# Predictions of a model fitted to DFT (not simulated directly)

ML-r2SCAN+rVV10 predicts that BiCaSb2 [P4/mmm] has a Drude plasma frequency of 7.38 eV.
ML-r2SCAN+U predicts that Cu3Cr2Mn9O14 [Cm] has a predicted energy gap of 1.03 eV.
ML-r2SCAN gives Al2MgS4 (100) [I-4] an E_vac − E_VBM of 6.62 eV.
ML-r2SCAN+rVV10 predicts that Pnma SrV2O6(100)/P-3m1 Ta2C(01-11) (remark: this method failed a lab check) has an interface separation energy of 1.66 J/m².
ML-r2SCAN+rVV10 with HSE06 band edges gives an I41/a CaZnF4(001)/F-43m InP(100) stack, coincidence cell 2 a hole barrier from CaZnF4 into InP of -5.46 eV.
ML-r2SCAN+rVV10 predicts that ZrPtBi [I4/mmm] has an E_f of -0.69 eV/atom.
ML-r2SCAN gives Y4P2Te2S [C2/m] a mh* of 0.42 m₀.
ML-r2SCAN predicts that Ru-doped hcp-Co at 550 K has a grain-boundary segregation free energy ΔG_seg of -0.20 eV.
ML-r2SCAN gives Cr2Tl4BaSi5O12 [R3] a predicted energy gap of 1.59 eV.
ML-r2SCAN+U predicts that CuFeCr2H2O3F11 [P21/m] has an electron effective mass m* of 17.4 m₀.
ML-r2SCAN predicts that crystalline Ta3AlN4 deposited on a-HfSiO4 (remark: a learned potential made the glass) has an unrelaxed work of separation of 1.42 J/m².
ML-r2SCAN+rVV10 predicts that glassy P0.75Si0.25Ox (remark: a learned potential made the glass) has a Young's modulus (Y) of 55 GPa.
ML-r2SCAN+rVV10 predicts that Co2Sb2AsPO10 [P-1] has a predicted energy gap of 1.85 eV.
ML-r2SCAN gives In2Au5 [C2/m] a predicted energy gap of 0.00 eV.
ML-r2SCAN gives Mo2CoNb3C [Fd-3m] a predicted energy gap of 0.00 eV.
ML-r2SCAN predicts that a v(Ni)^× center in RhNi2La [R-3m] (Ni-rich) has a formation energy of 0.93 eV.